About these data: all values are estimated by a machine-learned model of the named method and are neither calculated nor measured. Some random noise has been added.

With the ML-estimated HSE06 functional, the association energy (energy released on pairing, with all species neutral) for the nearest-neighbour pair of the As_O substitutional defect and Ti occupying one Zr site in Hf0.5Zr0.5O2 in hafnia's polar orthorhombic form, with Hf and Zr in alternate (001) planes works out to about 1.0 eV.
This section concerns the centre in monolayer MoS2 resulting from the capture of a single Sc adatom by an empty S lattice site, whose complex binding energy (sum of the two neutral formation energies minus that of the neutral pair) in ML-estimated HSE06 is about 2.8 eV.
Next is an empty Zn lattice site and the Ag_Zn substitutional defect on neighbouring sites in ZnTe, where ML-estimated HSE06 puts the defect-pair binding energy (all species neutral, positive for attraction) at 0.2 eV.
Method: ML-estimated HSE06; property: binding energy (drop in energy from two distant neutral defects to one neutral pair); structure: the 1NN complex of a single Na interstitial with the Li_i defect in cuprite Cu2O; value: 1.4 eV.
Next is fluorite CeO2 containing the H-on-O substitution and the Bi_O substitutional defect as nearest neighbours (remark: all defects neutral), where ML-estimated HSE06 puts the binding energy at 0.0 eV.
Note on hexagonal La2O3 containing the N_O substitutional defect and substitutional Ti on the La site as nearest neighbours: pair stabilization energy (energy saved by combining two neutral defects into a neutral complex) with ML-estimated HSE06 is 3.72 eV.
Based on ML-estimated HSE06, the pairing energy (isolated neutral defects minus neutral pair, positive if bound) for Zr at an interstitial site and a single Te atom replacing O on neighbouring sites in BeO (P63mc) is estimated at -0.7 eV.
For the defect-defect binding energy of the first-neighbour pair formed by Y substituting for Ga and Ti occupying one Ga site in GaAs (F-43m) (remark: all defects neutral), ML-estimated HSE06 yields 0.7 eV.
For substitutional Sb on the O site in the first coordination shell of an interstitial Sc atom in rock-salt MgO, we find the ML-estimated HSE06 binding energy (cost of moving the two defects far apart, all species neutral) to be 7.37 eV.
Estimated neutral-pair binding energy (positive when the pair is more stable than its separate neutral parts) for Ca substituting for B in the first coordination shell of an interstitial F atom in BN (P63/mmc) (ML-estimated HSE06): 2.1 eV.
Evaluating the pairwise binding energy for F occupying one O site directly beside a single Zr atom replacing Ge in quartz-type GeO2 (remark: all defects neutral) with ML-estimated HSE06 gives 1.6 eV.
What does ML-estimated HSE06 give for the complex binding energy (sum of the two neutral formation energies minus that of the neutral pair) of a pair of adjacent defects in bulk 2H-MoS2 comprising a vacancy left by a missing S atom and the Al-on-Mo substitution? about 1.8 eV.
